All results below come from a machine-learned surrogate that estimates what the named method would give; none is a calculation or measurement. Some random noise has been added.

For substitutional In at the buried interface of Ca-covered SiGe(110) (remark: an idealized interface), the segregation energy (minimum dopant energy over interface sites minus its energy within the semiconductor) expected from ML-estimated r2SCAN is -0.6 eV.
Within ML-estimated r2SCAN, the bulk-to-interface transfer energy (dopant energy at the best interface site minus that in the semiconductor) for an extra Pd atom between lattice sites at the interface between Ti and Si(110) (remark: an idealized interface) comes to about -2.63 eV.
Entry for interstitial vanadium at the boundary between Si(001) and a film of RhGe (remark: an idealized interface): ML-estimated r2SCAN minimum segregation energy (interface minus semiconductor interior, at the most favourable site) = -1.62 eV.
Method: ML-estimated r2SCAN; property: segregation energy (energy change on moving the dopant from inside the semiconductor to its most stable interface site); structure: amorphous Lu0.8Nb0.2O1.7 on Ge(001) with the Zr_i defect at the interface (remark: an idealized interface; a learned potential made the glass); value: -4.5 eV.
The bulk-to-interface transfer energy (dopant energy at the best interface site minus that in the semiconductor) that ML-estimated r2SCAN assigns to one Ru atom in an interstitial position sitting between the Yb film and the Si(001) surface (remark: an idealized interface) is about -2.22 eV.
In the ML-estimated r2SCAN description of substitutional Sn located at the Si(110)/W (bcc) boundary (remark: an idealized interface), the segregation energy (final minus initial energy as the dopant leaves the semiconductor interior for the best interface site) is about -0.56 eV.
Evaluating the dopant segregation energy (best interface site relative to the semiconductor interior, negative if the interface is preferred) for one Ag atom in an interstitial position in the interfacial region of Ta (bcc)/Si(110) (remark: an idealized interface) with ML-estimated r2SCAN gives -2.6 eV.
Q: What is the ML-estimated r2SCAN dopant segregation energy (best interface site relative to the semiconductor interior, negative if the interface is preferred) for the Al interstitial at the interface between PtSi and SiGe(110) (remark: an idealized interface)? A: -3.3 eV.
Density functional theory with ML-estimated r2SCAN puts the segregation energy per atom (most stable interface position minus a position inside the semiconductor) for one Nb atom in an interstitial position at the interface that SiGe(110) forms with V (bcc) (remark: an idealized interface) at -2.5 eV.
Modelling Y3Ge5 on Si(111) with a substitutional Ge atom at the interface (remark: an idealized interface) with ML-estimated r2SCAN, one finds that the segregation energy (best interface site versus semiconductor bulk, negative values favour pile-up) is -0.2 eV.
The best-site segregation energy for an interface between La and Ge(001) containing an interstitial Mo atom (remark: an idealized interface), according to ML-estimated r2SCAN, is -2.43 eV.
